These calculated values have been blurred a little, so none is exact

Compound  Space group  Case  Functional  Remark  Result
InGaZnO4  P2/m  Hf occupying one In site with the F interstitial as its nearest neighbour, an ordered alloy  approximate HSE06  Hf_In–F_i can rearrange into a lower defect; F_i can rearrange into a lower defect  defect-pair binding energy for Hf_In(+1) + F_i(-1) → Hf_In–F_i(0) 0.45 eV
silicon  -  Ge_Si substitutional defect directly beside Au occupying one Si site  approximate HSE06  -  (0/-1) level measured from the valence band maximum 0.99 eV
4H-SiC  -  nearest-neighbour pair of one Cl atom in place of a host C atom and one Be atom in place of a host Si atom  approximate HSE06  -  E_B (neutral) 7.5 eV
bixbyite In2O3  Ia-3  N on O's site next to interstitial H  approximate HSE06  -  binding energy (positive if they attract) (between neutral defects) 1.99 eV
monoclinic HfO2  -  Lu substituting for Hf adjacent to Ca at a site normally held by Hf  approximate HSE06  the host may rearrange around Ca_Hf–Lu_Hf(0); the host may rearrange around Ca_Hf(0)  neutral binding energy 0.65 eV
ZrO2  P21/c  vacancy-mediated Ti diffusion, monoclinic, on Zr's site, paired with a vacancy of Zr, charge -4  approximate r2SCAN  -  hopping barrier for long-range diffusion (along [0 0 1]) 2.26 eV
theta-Al2O3  -  Mg on Al's site next to Mg on Al's site  approximate HSE06  -  binding energy for all-neutral constituents -0.02 eV
HfZrO4  Pc  C replacing an O atom next to Ti replacing a Hf atom, an ordered alloy  approximate HSE06  the host may rearrange around C_O–Ti_Hf(+6); C_O–Ti_Hf(+6) may not be converged; the host may rearrange around C_O(+6); C_O(+6) may not be converged  binding energy (positive if they attract) (C_O(+6) + Ti_Hf(0) → C_O–Ti_Hf(+6)) 1.06 eV